# Neural-network predictions for real and hypothetical materials

* Y6As5P (space group C2/m), (10-1) surface: ML-r²SCAN work function 4.04 eV
* cupric molybdate (CuMoO4) (space group Cmcm), (110)-oriented surface, from the bulk band edges: ML-HSE ionization potential 9.72 eV